Machine-learning estimates, not calculations

| Compound | Case | Theory | Remark | Ε(0/-2) above the valence band maximum [eV] |
|---|---|---|---|---|
| polar orthorhombic HfO2 | complex of La replacing a Hf atom and Lu at a Hf site | ML-HSE06 | shallow levels aren't counted | 1.09 |